Predictions of a model fitted to DFT for materials that may not exist (not calculations)

crystal, symmetry, system, functional, remark, result
NiVB4, P6/mmm, (10-13) surface, ML-r²SCAN, -, vacuum work function 4.9 eV
Ga4SnSb2Te, I-4, -, ML-HSE06, -, formation energy from the elements -0.2 eV atom⁻¹
amorphous Sb7Si4S51Te38, -, -, ML-r²SCAN+D3, a learned potential made the glass, estimated bandgap energy with band tails omitted 1.1 eV
"InP/Al0.6875Ga0.3125As0.4375Sb0.5625 heterojunction, (001) orientation, at the in-plane lattice constant of In0.25Al0.75As", -, -, ML-HSE06 with spin–orbit coupling, this method failed a lab check, valence-band edge of the first layer above that of the second layer -0.7 eV